Values estimated by a neural network for real and hypothetical materials (not simulated directly).

With ML-r2SCAN meta-GGA, we obtain for hexagonal In2Pd4HfCa [P-6m2] an imaginary part of the interband dielectric function at 0.75 eV of 36.0.

With ML-r2SCAN meta-GGA, we obtain for Co$_2$GaSiZr$_{12}$ [I4/mmm, tetragonal] an energy advantage of parallel spin alignment over the best alternative arrangement of -9 meV per magnetic atom.

Calculations on O$_{15}$Ta$_6$Zr [Pmc2$_1$, orthorhombic] with ML-r2SCAN meta-GGA yield a DFT+SOC formation energy of -3.01 eV per atom.

Calculations on Al$_2$GeO$_4$Sn$_2$Y$_{12}$ [P$\bar{6}$m2, hexagonal] with ML-r2SCAN+rVV10 yield a Drude plasma energy (maximum over directions) of 2.21 eV.